Learned estimates of DFT results for known or invented materials (not first-principles results):

compound & space group & case & theory & remark & result \\
\hline
Sn & I41/amd & dilute Ru solute & ML-r2SCAN meta-GGA & - & solution enthalpy referenced to the pure solute element 0.96 eV \\
ScTiC & F-43m & (211) facet & ML-r2SCAN meta-GGA & - & E_surf 1.91 J/m² \\
Pa-3 PtP2(100) on Fm-3m Ir(111) & - & - & ML-r2SCAN+rVV10 & this method failed a lab check & ideal work of separation (W_sep) 3.81 J/m² \\
Na6Zr6HF18 & P1 & one sodium and one zirconium atom with their lattice sites swapped, charge: 0 & ML-r2SCAN meta-GGA & - & close anti-site pair energy 2.30 eV \\
ScMgB & R-3m & - & ML-r2SCAN meta-GGA & - & plasma energy ħω_p 4.26 eV \\
amorphous Ta2O5-TiO2-SrO-SiO2 (molar ratio 33.3:38.7:18.7:9.3) & - & - & ML-r2SCAN meta-GGA & a learned potential made the glass & predicted bandgap with tail states 3.34 eV \\
Mo2AlSi3 & P4mm & - & ML-r2SCAN meta-GGA & - & plasma energy ħω_p 3.36 eV \\
RaZrSO6 & P-31c & Ra migration by the interstitial mechanism, charge: 2, path: the easiest & ML-HSE06 on a learned potential's paths & - & migration energy barrier 0.85 eV \\